Estimates, from a fitted model

compound | ML-estimated resistivity [μΩ cm]
HfZrTaVB4 (Fm-3m) is 31.8
Al2GeMn3Tm3 is 193
Ga2Mo3C is 103
Ti2ScN is 54
Cu7Bi3 is 19.5
Zr4SPd2 is 314
EuTeCu4 is 35.5
Co3N is 95
Cu3FeO is 80
Cu2Sc2LuC is 54
Hf0.25Ta0.75Si0.964 is 61
La2InCo2 is 156
KRe2O6 is 57
FePPt is 198